BaRh6Ge4 (P-6m2)
functional: ML-r2SCAN meta-GGA
λ × ρ0: 22.1 ×10⁻¹⁶ Ω m²

tetragonal RhFeScSi₂ (I4̄m2, No. 119)
functional: ML-r2SCAN meta-GGA
λ × ρ0: 18.0 ×10⁻¹⁶ Ω m²

Sr6P2N (P21/c)
functional: ML-r2SCAN+rVV10
λ × ρ0: 137 ×10⁻¹⁶ Ω m²

cubic Al₂Cu₉La₃ (Fm3̄m, No. 225)
functional: ML-r2SCAN meta-GGA
λ × ρ0: 19.5 ×10⁻¹⁶ Ω m²